Estimated by a model fitted to DFT

When Pm-3n Nb3Au(100) on P4/nmm SnO(001) is calculated with ML-estimated r²SCAN+rVV10 (remark: this method failed a lab check: work of separation), the work of separation W_sep is 1.58 J/m^2. We ran ML-estimated r²SCAN+rVV10 on a BaPd(010) (Cmcm)/NbN(100) (Fm-3m) stack and found that its work of separation W_sep is 0.92 J/m^2.